Surrogate-model predictions

Task: estimate the ML-r2SCAN+rVV10 result for ferroelectric orthorhombic ZrO2(100) covered by Sr(0001) (remark: this method failed a lab check: work of separation).
Answer: W_sep 1.36 J/m2

Task: estimate the ML-r2SCAN+rVV10 result for NiSb2(010) covered by NiB(010).
Answer: W_sep 1.51 J/m2

Q: What does ML-r2SCAN+rVV10 give for the TiN(001)–α-MoB-structured MoB(110) interface (remark: this method has passed no lab check, and failed one on pairs that react)?
A: The W_sep is 1.9 J/m2.

Q: What does ML-r2SCAN+rVV10 give for cubic BN(110) covered by W2C(010) (remark: this method failed a lab check: work of separation)?
A: The W_sep is 2.59 J/m2.

Task: estimate the ML-r2SCAN+rVV10 result for Fm-3m Pd(100) on Cmc21 Mg2PN3(100) (remark: this method failed a lab check: work of separation).
Answer: W_sep 1.69 J/m2

Q: What does ML-r2SCAN+rVV10 give for Pb2OClF(010) covered by PdSe2(001)?
A: The W_sep is 0.32 J/m2.

Task: estimate the ML-r2SCAN+rVV10 result for Na(110) covered by HoRh(111).
Answer: W_sep 1.27 J/m2

Task: estimate the ML-r2SCAN+rVV10 result for TlAgTe(100) covered by rhombohedral Al2O3(01-12).
Answer: W_sep 0.53 J/m2

Task: estimate the ML-r2SCAN+rVV10 result for Pm-3m SrHg(100) on F-43m ZnS(111)A (remark: this method failed a lab check: work of separation).
Answer: W_sep 1.52 J/m2

Task: estimate the ML-r2SCAN+rVV10 result for Hf5Si3(10-10) covered by Al(111).
Answer: W_sep 3.44 J/m2

Q: What does ML-r2SCAN+rVV10 give for Ac(111) covered by ZrPtGe(001)?
A: The W_sep is 3.02 J/m2.

Q: What does ML-r2SCAN+rVV10 give for Hf2Si(211) covered by TiRu(100)?
A: The W_sep is 5.17 J/m2.